Estimates for ideal, clean interfaces

According to surrogate r2SCAN+rVV10, orthorhombic Pd₂B (010) grown on cubic Co₂FeAl (110) has a work of separation of 3.4 J/m².
At the surrogate r2SCAN+rVV10 level, orthorhombic TiB (101) grown on orthorhombic BaCl₂ (001) (remark: this method failed a lab check: work of separation) shows a work of separation of 1.2 J/m².
At the surrogate r2SCAN+rVV10 level, I4/mmm Pa(110) on P4/mmm MnPt(101) shows a work of separation of 3.8 J/m².
At the surrogate r2SCAN+rVV10 level, cubic Ta (110) grown on cubic LaMg₃ (111) shows a work of separation of 2.5 J/m².
At the surrogate r2SCAN+rVV10 level, I4/m Nb5Se4(100) on Pnma NiSi(001) shows a work of separation of 1.5 J/m².
At the surrogate r2SCAN+rVV10 level, P42/mnm RuO2(100) on P6/mmm YB2(11-20) shows a work of separation of 5.2 J/m².
At the surrogate r2SCAN+rVV10 level, Fd-3m ScNi2(100) on Fm-3m Co2MnGa(111) shows a work of separation of 4.4 J/m².
According to surrogate r2SCAN+rVV10, orthorhombic ScGe (111) grown on hexagonal NiSb (101̄0) has a work of separation of 1.2 J/m².
At the surrogate r2SCAN+rVV10 level, hexagonal TiB₂ (0001) grown on cubic MgO (100) (remark: this method failed a lab check: work of separation) shows a work of separation of 1.1 J/m².
According to surrogate r2SCAN+rVV10, Pbam Y4C5(110) on Pbca HfO2(010) (remark: this method failed a lab check: work of separation) has a work of separation of 1.9 J/m².
At the surrogate r2SCAN+rVV10 level, PtSi (011) with an In (101) overlayer (remark: this method has passed no lab check, and failed one on pairs that react) shows a work of separation of 1.6 J/m².
At the surrogate r2SCAN+rVV10 level, P2/c MgWO4(010) on P43212 Y2Ge2O7(001) shows a work of separation of 1.4 J/m².
According to surrogate r2SCAN+rVV10, Fm-3m Pt(111) on I41/a AgTcO4(112) (remark: this method failed a lab check: work of separation) has a work of separation of 1 J/m².
According to surrogate r2SCAN+rVV10, orthorhombic Y₃TaO₇ (110) grown on hexagonal MnTe (0001) has a work of separation of 0.8 J/m².
At the surrogate r2SCAN+rVV10 level, P63/mmc BaAgP(10-10) on Pmn21 Te2SO7(010) shows a work of separation of 0.8 J/m².
At the surrogate r2SCAN+rVV10 level, cubic LaZn (110) grown on hexagonal Tb (0001) shows a work of separation of 2 J/m².
At the surrogate r2SCAN+rVV10 level, tetragonal W₂B (001) grown on cubic Ge (100) (remark: this method failed a lab check: work of separation) shows a work of separation of 3.7 J/m².
According to surrogate r2SCAN+rVV10, tetragonal CuAu (110) grown on hexagonal YSi₂ (112̄0) has a work of separation of 2.2 J/m².
According to surrogate r2SCAN+rVV10, tetragonal MnPt (001) grown on cubic MgSe (100) (remark: this method failed a lab check: work of separation) has a work of separation of 1.6 J/m².
According to surrogate r2SCAN+rVV10, rhombohedral GeTe (112̄0) grown on tetragonal Cu₂HgSiTe₄ (110) has a work of separation of 0.7 J/m².
At the surrogate r2SCAN+rVV10 level, Pm-3m MgAg(110) on Cmcm Fe3Al2Si4(010) shows a work of separation of 2.1 J/m².
At the surrogate r2SCAN+rVV10 level, Pnma NiGe(101) on Fm-3m PbS(100) (remark: this method failed a lab check: work of separation) shows a work of separation of 1.2 J/m².
According to surrogate r2SCAN+rVV10, tungsten carbide-structured TaN (101̄0) with a Ti (0001) overlayer (remark: this method has passed no lab check, and failed one on pairs that react) has a work of separation of 4.5 J/m².
At the surrogate r2SCAN+rVV10 level, cubic YNiBi (110) grown on tetragonal CuAlS₂ (110) shows a work of separation of 1.1 J/m².
According to surrogate r2SCAN+rVV10, Fm-3m Cu(111) on R-3 ZnTiO3(10-14) (remark: this method failed a lab check: work of separation) has a work of separation of 1.1 J/m².
According to surrogate r2SCAN+rVV10, cubic TmIn₃ (110) grown on cubic NiSi₂ (110) has a work of separation of 1.9 J/m².
According to surrogate r2SCAN+rVV10, cubic Pd (111) grown on trigonal La₂O₃ (011̄1) (remark: this method failed a lab check: work of separation) has a work of separation of 1.4 J/m².
According to surrogate r2SCAN+rVV10, orthorhombic HfSi₂ (010) grown on trigonal Ta₂C (0001) has a work of separation of 5.2 J/m².
At the surrogate r2SCAN+rVV10 level, tetragonal VNi₃ (101) grown on tetragonal Nb₃B₂ (110) shows a work of separation of 5.4 J/m².
At the surrogate r2SCAN+rVV10 level, cubic SrTl (110) grown on cubic Rb₂Se (110) (remark: this method failed a lab check: work of separation) shows a work of separation of 0.8 J/m².
According to surrogate r2SCAN+rVV10, trigonal CaMg₂N₂ (0001) grown on trigonal MgI₂ (0001) has a work of separation of 0.2 J/m².
At the surrogate r2SCAN+rVV10 level, R-3m Ca2PI(10-14) on P-3m1 PtS2(0001) shows a work of separation of 0.5 J/m².